Estimates, from a fitted model

For each compound: ML-estimated elastic stiffness constant C44 [GPa]; ML-estimated bulk modulus [GPa]; ML-estimated hardness [GPa]
CaIF is 13.2 24.4 1.35
Ir0.6Co0.4O2 is 93 248 12.8
TaNi1.4592Pd0.0608Sn5 is 41.0 101 3.53
Ca0.12La0.8Mn2.43Al1.18Fe0.47Si3O12 is 64 151 10.2
Re2.43Fe0.47Ca0.12Lu0.099Tl1.881Si3O12 is 28.9 73 7.3
Mn2.9Sn1.1 is 46.3 63 3.68
Ir2I6 is 15.9 22.8 1.60
YCaO3 is 55 117 6.3
Br20HLa5Na6 is 9.4 22.6 0.80
AlRu2Si2 is 99 193 10.2
BaBrCl is 13.6 31.6 0.490
ZnSi2 is 42.3 80 6.6
F0.4H1.6 is 1.46 3.10 0.62
Pd0.14Rh0.86 is 152 255 1.03
RbSmTe2 is 19.0 28.3 1.23
Gd2MnSe2O3 is 25.2 85 4.05
Cs2LaAgCl6 is 6.4 24.2 0.90
In2.85Ni0.15Sn0.92 is 15.3 46.1 1.06
SrCF is 14.8 58 2.90
Mg0.01Pt0.99 is 81 287 0.64
ZrN0.9504Cl0.0096 is 141 227 17.7
GeH2 (space group Fm-3m) is 6.8 11.6 1.65
Al0.75Ga0.25 is 26.5 74 2.05
Ca2Ti8Fe6O27 is 97 207 9.9
MgClF is 24.0 49.7 1.84
YbFeAu3 is 45.9 119 3.05